Estimates, from a fitted model

ML-estimated band gap [eV]
Cd2Si = 0.51
ErBiMo2O9 = 2.83
K$_{1.8}$Na$_{0.2}$S = 2.69
Sr0.08Ba0.92BO2.5 = 5.58
Pnma Ag2EuSe2 = 1.38
NaSc0.08Al0.92O2 = 5.94
NaBa$_{2}$Nb$_{3}$O$_{10}$ = 3.37
LiSnP = 0.90